Machine-learning estimates, not calculations

ML-predicted HSE06 run on monoclinic HfO2 in P21/c, Zr on Hf's site next to interstitial H finished: Eb ((Zr_Hf–H_i) (q = -1) from Zr_Hf (q = 0) + H_i (q = -1), positive means attraction) = 0.11 eV
ML-HSE06 run on 4H-carborundum, H–Cr complex (H_i–Cr_i) finished: Eb ((Cr_i–H_i) (q = +3) from Cr_i (q = +2) + H_i (q = +1), positive means attraction) = -0.44 eV
ML-predicted HSE06 run on α-aluminum(III) oxide, Mn–vacancy complex (Mn_i–V_Al) (remark: shallow levels aren't counted) finished: E(2+/3+) - E_VBM = 0.95 eV